Rough figures, taken from calculations and perturbed at random

Task: estimate the approximate HSE06 result for the Sr_Hf-Ti_Hf pair in Hf0.5Zr0.5O2 in hafnia's polar orthorhombic form, with Hf and Zr in alternate (001) planes (remark: the host may rearrange around Sr_Hf–Ti_Hf(0)).
Answer: binding energy associated with Sr_Hf(0) + Ti_Hf(0) → Sr_Hf–Ti_Hf(0) 0.03 eV

Task: estimate the approximate HSE06 result for a nearest-neighbor pair of the O vacancy and an Al_Ge substitution in alpha-quartz GeO2 (P3121).
Answer: binding energy with pair and constituents neutral 2.08 eV

Task: estimate the approximate HSE06 result for substitutional Sb on the Si site directly beside a single Al atom replacing Si in silicon.
Answer: pair binding energy (Al_Si(-1) + Sb_Si(+1) → Al_Si–Sb_Si(0)) 0.78 eV

Task: estimate the approximate HSE06 result for the P_C substitutional defect as a nearest neighbour of substitutional Cl on the C site in 4H-SiC.
Answer: neutral binding energy 0.79 eV

Task: estimate the approximate HSE06 result for Al substituting for Hf and one Ta atom in place of a host Hf atom on neighbouring sites in ferroelectric orthorhombic HfO2 (remark: the host may rearrange around Al_Hf(+1)).
Answer: binding energy of the pair in charge state +2 0.03 eV

Task: estimate the approximate HSE06 result for N at a site normally held by O in the first coordination shell of a vacancy on the O sublattice in β-Ga2O3.
Answer: charge-conserving binding energy for N_O(0) + v_O(+2) → N_O–v_O(+2) 0.53 eV

Task: estimate the approximate HSE06 result for C on O's site next to Ge on In's site in bixbyite In2O3.
Answer: charge-neutral pair binding energy 1.53 eV

Q: What does approximate HSE06 give for the B_Al-C_N pair in wurtzite AlN (remark: B_Al–C_N(+5) has rearranged away from the named sites; B_Al–C_N(+5) may not be converged; C_N(+4) may not be converged)?
A: The energy released by the reaction B_Al(+1) + C_N(+4) → B_Al–C_N(+5) is 2.96 eV.

Task: estimate the approximate HSE06 result for a complex of substitutional F on the O site and the B-on-Be substitution at nearest-neighbour separation in wurtzite BeO (remark: B_Be–F_O(-4) can rearrange into a lower defect; B_Be–F_O(-4) may not be converged; B_Be–F_O can rearrange into a lower defect).
Answer: energy released by the reaction B_Be(-3) + F_O(-1) → B_Be–F_O(-4) 2.43 eV

Q: What does approximate HSE06 give for the B_Si-N_O pair in α-quartz SiO2?
A: The binding energy (positive if they attract) (between neutral defects) is 1.87 eV.

Q: What does approximate HSE06 give for a H_i interstitial beside aluminum replacing a lanthanum atom in hexagonal La2O3?
A: The binding energy (Fermi level at the conduction band's bottom) is -0.13 eV.

Q: What does approximate HSE06 give for a complex of one Ge atom in place of a host Zr atom and Ta on the Zr sublattice at nearest-neighbour separation in baddeleyite (ZrO2) (remark: some electrons of Ge_Zr–Ta_Zr(-2) may be the host's own)?
A: The stabilization energy of the pair in Ge_Zr(-2) + Ta_Zr(0) → Ge_Zr–Ta_Zr(-2) is 0.31 eV.

Q: What does approximate HSE06 give for Y replacing an Al atom beside substitutional N on the O sublattice in α-Al2O3 (R-3c)?
A: The neutral binding energy is 0.39 eV.

Q: What does approximate HSE06 give for the Cl_O substitutional defect next to substitutional In on the Zn site in wurtzite ZnO?
A: The association energy for Cl_O(+1) + In_Zn(+1) → Cl_O–In_Zn(+2) is -0.37 eV.

Task: estimate the approximate HSE06 result for a nearest-neighbor pair of a missing P atom and S in place of one P atom in zinc-blende InP (remark: the host may rearrange around S_P–v_P(0)).
Answer: binding energy with the Fermi level at the conduction band's bottom 0.63 eV

Task: estimate the approximate HSE06 result for the 1NN complex of O on the S sublattice with a single Re atom replacing Mo in bulk 2H-MoS2 (remark: the donor level of Re_Mo is probably too deep).
Answer: energy lowering upon pairing, O_S(0) + Re_Mo(0) → O_S–Re_Mo(0) -0.06 eV

Q: What does approximate HSE06 give for one Si atom in place of a host Sb atom with a single Be atom replacing Ga as its nearest neighbour in zinc-blende GaSb?
A: The equilibrium binding energy at mid-gap is -0.48 eV.

Q: What does approximate HSE06 give for N on C's site next to S on C's site in diamond?
A: The binding energy (positive if they attract) (N_C(0) + S_C(+1) → N_C–S_C(+1)) is 3.52 eV.

Task: estimate the approximate HSE06 result for the nearest-neighbour configuration of the Be_B substitutional defect and a vacancy left by a missing N atom in cubic BN (remark: Be_B–v_N(-2) has rearranged away from the named sites; v_N can rearrange into a lower defect).
Answer: binding energy (positive if they attract) (Be_B(-1) + v_N(-1) → Be_B–v_N(-2)) -0.32 eV

Q: What does approximate HSE06 give for the Si-on-As substitution next to Be occupying one B site in cubic BAs (F-43m)?
A: The binding energy of the complex formed via Be_B(-1) + Si_As(-1) → Be_B–Si_As(-2) is -1.62 eV.

Task: estimate the approximate HSE06 result for the first-neighbour pair formed by Cd on the Ga sublattice and In at a site normally held by Ga in wurtzite GaN.
Answer: defect-pair binding energy for Cd_Ga(-1) + In_Ga(0) → Cd_Ga–In_Ga(-1) -0.27 eV

Q: What does approximate HSE06 give for a complex of one H atom in an interstitial position and a single N atom replacing O at nearest-neighbour separation in hafnon, HfSiO4 (remark: N_O–H_i(+6) may not be converged; the host may rearrange around N_O–H_i(+6); N_O(+5) may not be converged; the host may rearrange around N_O(+5))?
A: The binding energy (positive if they attract) (N_O(+5) + H_i(+1) → N_O–H_i(+6)) is -1.18 eV.

Task: estimate the approximate HSE06 result for Ge on the Si site beside a C_Si substitution in beta-Si3N4.
Answer: binding energy for all-neutral constituents 0.14 eV

Q: What does approximate HSE06 give for a complex of the Nb-on-Sn substitution and one Al atom in place of a host Sn atom at nearest-neighbour separation in rutile SnO2 (P42/mnm)?
A: The binding energy of the +1 complex is 0.37 eV.